Surrogate-model predictions

compound & case & method & result \\
\hline
wurtzite GaN & single Be interstitial next to Sn occupying one Ga site & ML-HSE06 & stabilization energy of the pair in Sn_Ga(+1) + Be_i(+2) → Sn_Ga–Be_i(+3) -1.06 eV \\
ferroelectric orthorhombic HfO2 & complex of Lu replacing a Hf atom and Sr substituting for Hf & ML-HSE06 & binding energy (Fermi level at the host's own trapped hole's level) 0.01 eV \\
β-Ga2O3 & complex of In occupying one Ga site and the Cd_Ga substitutional defect at nearest-neighbour separation & surrogate HSE06 & binding energy evaluated at mid-gap -0.01 eV \\
α-Al2O3 & S_O-Zr_Al complex & ML-HSE06 & binding energy of the complex formed via S_O(+4) + Zr_Al(+1) → S_O–Zr_Al(+5) -1.08 eV \\